Machine-learning estimates, not calculations

Ca3WO6(001) [P2_1/c]/GaP(110) [F-43m] interface | ML-r2SCAN+rVV10 | separation work: 1.22 J/m2
FeNi(101) [P4/mmm]/OsP2(001) [Pnnm] interface | ML-r2SCAN+rVV10 (remark: this method failed a lab check: work of separation) | separation work: 3.51 J/m2
MgAu(111) [Pm-3m]/PtTe2(0001) [P-3m1] interface | ML-r2SCAN+rVV10 | separation work: 0.94 J/m2
VN(100) [Fm-3m]/VH2(111) [Fm-3m] interface | ML-r2SCAN+rVV10 | separation work: 1.86 J/m2
TaSe3(10-2) [P2_1/m]/YbHg(110) [Pm-3m] interface | ML-r2SCAN+rVV10 | separation work: 1.71 J/m2
SrSn(111) [Cmcm]/CaS(100) [Fm-3m] interface | ML-r2SCAN+rVV10 (remark: this method failed a lab check: work of separation) | separation work: 0.58 J/m2
InGaAs2(100) [P-4m2] [zincblende (110)]/GaSb(100) [F-43m] interface | ML-r2SCAN+rVV10 | separation work: 1.06 J/m2
R-3c GaF3(10-14) on Pm-3m CsBr(110) | ML-r2SCAN+rVV10 | separation work: 0.43 J/m2
TaAs2(10-1) [C2/m]/Rh(110) [Fm-3m] interface | ML-r2SCAN+rVV10 | separation work: 3.43 J/m2
F-43m GaSb(111)A on R-3m Bi2Se3(0001) | ML-r2SCAN+rVV10 | separation work: 0.45 J/m2
P63/mcm Zr5Si3(0001) on F-43m GaAs(111)A | ML-r2SCAN+rVV10 (remark: this method failed a lab check: work of separation) | separation work: 2.83 J/m2
TaGe2(0001) [P6_222]/InF3(0001) [R-3c] interface | ML-r2SCAN+rVV10 (remark: this method failed a lab check: work of separation) | separation work: 1.23 J/m2